Properties predicted by machine learning for real and hypothetical materials (not first-principles results)

AgBa₂CuF₂Te₂ (P4̄m2)
functional: ML-DFT-r2SCAN
Fröhlich coupling constant α for holes: 2.78

Bi₂O₅Zr (Pnma)
functional: ML-r2SCAN shifted to the HSE06 gap
static refractive index n(0): 2.51

Ca₂Mg₆O₉Sr (Pmc2₁), at 300 kelvin
functional: ML-DFT-r2SCAN
κ_ph ∥ c: 3.53 W m-1 K-1

CaV2As2 (I4/mmm)
functional: ML-DFT-r2SCAN
reflectance at a wavelength of 633 nm: 40.3 %

Ca₈CuSc₂ (P2/m)
functional: ML-DFT-r2SCAN
ε_2^inter(0.75 eV): 46.4

HfO₈W₂ (Pmmn)
functional: ML-r2SCAN with spin–orbit coupling
valence-band spin splitting Δ_v: 0.00 meV

Sc2VAsO8 (Pm-3m)
functional: ML-DFT-r2SCAN
largest phonon frequency in the Brillouin zone: 916 1/cm

SrCa2Ni9 (R-3m)
functional: ML-DFT-r2SCAN
degree of spin polarisation at the Fermi energy: -49 %